Crystal & Functional & Remark & Result \\
\hline
junction between GaAs$_{1-x}$Sb$_{x}$ (x = 0.6875) and In$_{0.25}$Ga$_{0.75}$As$_{0.4375}$P$_{0.5625}$, pseudomorphic on GaAs(001) & ML-HSE06 with spin–orbit coupling & this method failed a lab check & ΔE$_{c}$ (In$_{0.25}$Ga$_{0.75}$As$_{0.4375}$P$_{0.5625}$ relative to GaAs$_{0.3125}$Sb$_{0.6875}$) -0.09 eV \\
junction between Hg$_{0.1875}$Cd$_{0.8125}$S$_{0.875}$Se$_{0.125}$ and MgS$_{1-x}$Se$_{x}$ (x = 0.875), pseudomorphic on ZnSe$_{0.5625}$Te$_{0.4375}$(001) & ML-HSE06 with spin–orbit coupling & this method failed a lab check & ΔE$_{c}$ (MgS$_{0.125}$Se$_{0.875}$ relative to Hg$_{0.1875}$Cd$_{0.8125}$S$_{0.875}$Se$_{0.125}$) 1.50 eV \\